1. Zn3InGaO6 (space group R3m, No. 160), Al atom occupying a Zn lattice site: ML-HSE06 hybrid DFT (remark: further charges may be stable) (+/0) thermodynamic transition level above the valence band edge 2.79 eV
2. Zn2In3BiTe6S2 (space group Pmma, No. 51), native In interstitial: ML-HSE06 hybrid DFT (remark: further charges may be stable) (+/0) thermodynamic transition level above the valence band edge 1.10 eV
3. W2MoSe6 (space group P-6m2, No. 187), Nb atom occupying a Mo lattice site: ML-r2SCAN+rVV10 with HSE06 band edges (remark: further charges may be stable) (+/0) thermodynamic transition level above the valence band edge 0.01 eV
4. CsOH·3H2O (space group P21/c, No. 14), Sr atom occupying a Cs lattice site: ML-DD-RSH-CAM (remark: further charges may be stable) (+/0) thermodynamic transition level above the valence band edge 8.59 eV
5. YSc3O6 (space group P21/m, No. 11), vanadium atom occupying an Y lattice site: ML-r2SCAN with HSE06 band edges (remark: further charges may be stable) (+/0) thermodynamic transition level above the valence band edge 2.13 eV
6. ordered K2.5Na0.5OBr (space group Amm2, No. 38), native O interstitial: ML-r2SCAN with HSE06 band edges (remark: further charges may be stable) (+/0) thermodynamic transition level above the valence band edge 0.44 eV
7. ordered In0.5Ga0.5N (space group Pmc21, No. 26), Sn atom occupying an In lattice site: ML-r2SCAN with HSE06 band edges (remark: further charges may be stable) (+/0) thermodynamic transition level above the valence band edge 1.56 eV
8. LaCu3O6 (space group R-3m), La on Cu's site: ML-HSE06 hybrid DFT (remark: further charges may be stable) (+/0) thermodynamic transition level above the valence band edge 0.80 eV
9. CsI3 (space group Pnma), interstitial H: ML-r2SCAN+rVV10 with HSE06 band edges (remark: further charges may be stable) (+/0) thermodynamic transition level above the valence band edge 1.13 eV
10. BaZn2Si2O7 (space group Cmcm), Cr on Zn's site: ML-HSE06 hybrid DFT (remark: further charges may be stable) (+/0) thermodynamic transition level above the valence band edge 3.18 eV
11. rubidium magnesium trifluoride (space group P63/mmc, No. 194), S atom occupying a F lattice site: ML-HSE06 hybrid DFT (remark: further charges may be stable) (+/0) thermodynamic transition level above the valence band edge 2.92 eV
12. Sr2Ag2US6 (space group C2/m, No. 12), antisite Ag on the Sr sublattice: ML-r2SCAN+rVV10 with HSE06 band edges (remark: further charges may be stable) (+/0) thermodynamic transition level above the valence band edge 0.25 eV
13. Y3Au3Sb4 (space group I-43d, No. 220), Fe atom occupying a Sb lattice site: ML-r2SCAN with HSE06 band edges (remark: further charges may be stable) (+/0) thermodynamic transition level above the valence band edge 0.25 eV
14. YNbIr2Sb2 (space group Pmn21, No. 31), vacant Nb site: ML-r2SCAN with HSE06 band edges (remark: further charges may be stable) (+/0) thermodynamic transition level above the valence band edge 0.38 eV
15. orthorhombic La2TiO5, F atom occupying an O lattice site: ML-r2SCAN with HSE06 band edges (remark: further charges may be stable) (+/0) thermodynamic transition level above the valence band edge 4.27 eV
16. ScGaP2 (space group P-4m2, No. 115), vacant Ga site: ML-HSE06 hybrid DFT (remark: further charges may be stable) (+/0) thermodynamic transition level above the valence band edge 0.99 eV
17. CH3OSCl (space group P21/c, No. 14), vacant H site: ML-r2SCAN+rVV10 with HSE06 band edges (remark: further charges may be stable) (+/0) thermodynamic transition level above the valence band edge 1.01 eV
18. Ca6Sb2AsP (space group P21/c), Fe on Ca's site: ML-r2SCAN+rVV10 with HSE06 band edges (remark: further charges may be stable) (+/0) thermodynamic transition level above the valence band edge 0.53 eV
19. InGa2N3 (space group Cmc21, No. 36), Si atom occupying a Ga lattice site: ML-HSE06 hybrid DFT (remark: further charges may be stable) (+/0) thermodynamic transition level above the valence band edge 2.15 eV
20. CuZn2AlTe4 (space group I-42m, No. 121), vanadium atom occupying an Al lattice site: ML-HSE06 hybrid DFT (remark: further charges may be stable) (+/0) thermodynamic transition level above the valence band edge 0.01 eV
21. RuPSe (space group P21/c, No. 14), vacant Se site: ML-HSE06 hybrid DFT (remark: further charges may be stable) (+/0) thermodynamic transition level above the valence band edge 0.36 eV
22. Cd2V2O7 (space group C2/m), W on V's site: ML-HSE06 hybrid DFT (remark: further charges may be stable) (+/0) thermodynamic transition level above the valence band edge 3.21 eV
23. InSiTe3 (space group P-31m, No. 162), Br atom occupying a Te lattice site: ML-HSE06 hybrid DFT (remark: further charges may be stable) (+/0) thermodynamic transition level above the valence band edge 0.98 eV
24. Ba23Sr8VO32 (space group P4/mmm, No. 123), vacant Ba site: ML-r2SCAN with HSE06 band edges (remark: further charges may be stable) (+/0) thermodynamic transition level above the valence band edge 0.38 eV